Surrogate-model predictions for real and hypothetical materials.

Ag₄FeAu₅ [P4/mmm] was studied in ML-r²SCAN, where its states at the Fermi level equals 0.36 per eV per atom.

Within ML-r²SCAN, MnTaSc₂C₃ [Cm] is found to have a states at the Fermi level of 0.33 per eV per atom.

Within ML-r²SCAN, Ba3MoIr2Al9 [C2/c] is found to have a states at the Fermi level of 0.34 per eV per atom.

Within ML-r²SCAN, Sn₃Y₁₀As₃ [P6̄2m] is found to have a states at the Fermi level of 0.57 per eV per atom.

BiTiTe2 [P2/c] was studied in ML-r²SCAN, where its states at the Fermi level equals 0.51 per eV per atom.

Within ML-r²SCAN, AlIrZnNb [I4/mmm] is found to have a states at the Fermi level of 0.36 per eV per atom.

Within ML-r²SCAN, InK₅P [P4/mmm] is found to have a states at the Fermi level of 0.34 per eV per atom.

AgPt₂La₂ [I4/mmm] was studied in ML-r²SCAN, where its states at the Fermi level equals 0.59 per eV per atom.

Within ML-r²SCAN, Al₂FeRhCo₂Mn₂ [P4̄m2] is found to have a states at the Fermi level of 0.47 per eV per atom.

Within ML-r²SCAN, La2CuGa3 [Pmm2] is found to have a states at the Fermi level of 0.7 per eV per atom.

AlGaZn₂Ag [I4̄m2] was studied in ML-r²SCAN, where its states at the Fermi level equals 0.27 per eV per atom.

La2CoCu [P4/mmm] was studied in ML-r²SCAN, where its states at the Fermi level equals 0.7 per eV per atom.

Within ML-r²SCAN, AlPt₅Y₆ [Immm] is found to have a states at the Fermi level of 0.55 per eV per atom.

Within ML-r²SCAN, Ni₁₆Cr₃V₆Mg₈ [C2/m] is found to have a states at the Fermi level of 0.60 per eV per atom.

Within ML-r²SCAN, Al₆Ti₄Sr [P3m1] is found to have a states at the Fermi level of 0.49 per eV per atom.

Ba2V3Fe4Ga [P-4m2] was studied in ML-r²SCAN, where its states at the Fermi level equals 0.69 per eV per atom.

Ag₁₂Ru₄La [Im3̄] was studied in ML-r²SCAN, where its states at the Fermi level equals 0.45 per eV per atom.

Ni₆SbSe₂ [I4mm] was studied in ML-r²SCAN, where its states at the Fermi level equals 0.64 per eV per atom.

TiCuLa₂ [P2₁/m] was studied in ML-r²SCAN, where its states at the Fermi level equals 0.9 per eV per atom.

Al₂LaMg [Amm2] was studied in ML-r²SCAN, where its states at the Fermi level equals 0.47 per eV per atom.

Mg₁₆Sn₃GePd₉Au₃ [R3̄m] was studied in ML-r²SCAN, where its states at the Fermi level equals 0.27 per eV per atom.

HfSn₂Ge [Im3̄m] was studied in ML-r²SCAN, where its states at the Fermi level equals 0.52 per eV per atom.

Mo4CuGaCl2 [P-6m2] was studied in ML-r²SCAN, where its states at the Fermi level equals 0.43 per eV per atom.

RuPt₅ [C2/m] was studied in ML-r²SCAN, where its states at the Fermi level equals 1.4 per eV per atom.

Pt₄Au₂Sb [P1] was studied in ML-r²SCAN, where its states at the Fermi level equals 0.48 per eV per atom.

Within ML-r²SCAN+rVV10, Ga₃InSb₄ [P4/mmm] is found to have a states at the Fermi level of 0.32 per eV per atom.

Pd₂Ba₂Si [Cmcm] was studied in ML-r²SCAN, where its states at the Fermi level equals 0.49 per eV per atom.

Ba2Sr6Al2Cr [P4/mmm] was studied in ML-r²SCAN, where its states at the Fermi level equals 0.61 per eV per atom.

Rh₃Fe₂Nb [P4mm] was studied in ML-r²SCAN, where its states at the Fermi level equals 0.64 per eV per atom.

Within ML-r²SCAN, Er₂LaSb₂ [P4/nmm] is found to have a states at the Fermi level of 0.57 per eV per atom.

Nb3Cr8Ge3BMo3 [C2/m] was studied in ML-r²SCAN, where its states at the Fermi level equals 0.52 per eV per atom.

SrAc2V12Bi6 [R-3m] was studied in ML-r²SCAN, where its states at the Fermi level equals 0.59 per eV per atom.